Machine-learning estimates, not calculations

We ran ML-predicted r2SCAN+rVV10 on a film of YGa2(10-11) on AgBr(110) (remark: this method failed a lab check: work of separation) and found that its W_sep is 1.42 J/m2.
When a film of NdAlO3(10-14) on polar orthorhombic ZrO2(100) is calculated with ML-predicted r2SCAN+rVV10, the W_sep is 2.45 J/m2.